Estimated by a model fitted to DFT

Q: What does ML-r2SCAN+rVV10 give for a film of monoclinic Pt$_3$Si (10$\bar{1}$) on ZrSi2-type HfGe$_2$ (010)?
A: The interfacial work of separation is 3.4 J/m².

Task: estimate the ML-r2SCAN+rVV10 result for a film of cubic CaSe (100) on orthorhombic BiInO$_3$ (110).
Answer: interfacial work of separation 0.73 J/m²